formula	symmetry	functional	predicted band gap [eV]
RaHg(NO<sub>3</sub>)Br<sub>2</sub>	P6<sub>3</sub>/mmc	ML-HSE06	3.64
Cd<sub>3</sub>InAsS<sub>3</sub>	P3m1	ML-HSE06	1.24
Ca2Sn5N8	Cc	an ML model of an optimally tuned hybrid	2.03
NbWSe<sub>4</sub>	Pm	ML-HSE06	0.00
In<sub>3</sub>SbS<sub>4</sub>	P-1	ML-G0W0 with spin-orbit coupling	1.53
NaBa<sub>3</sub>TaO<sub>6</sub>	R-3c	ML-HSE06	5.06
Cu2AtI	Cc	ML-HSE06	2.27
AgInSc<sub>2</sub>O<sub>8</sub>·2H<sub>2</sub>O	P-1	ML-HSE06	2.35
Rb2LiTiI6	C2/m	ML-HSE06	2.20
TiSn2O6	P1	ML-HSE06	3.76
ZnIn2Se4	I-42m	ML-HSE06	1.78
Nb4Fe2CuO14	P-1	ML-HSE06	3.27
Zr<sub>3</sub>B<sub>5</sub>Au<sub>3</sub>Se<sub>10</sub>	Pmn2<sub>1</sub>	ML-HSE06+D3	0.64
MgVO3	Cmmm	ML-HSE06	3.02
RbNbAl<sub>2</sub>O<sub>6</sub>	Pmn2<sub>1</sub>	ML-HSE06	5.38
FrAuNpSe<sub>3</sub>	Cmcm	ML-DD-r²SCANH with spin-orbit coupling	1.61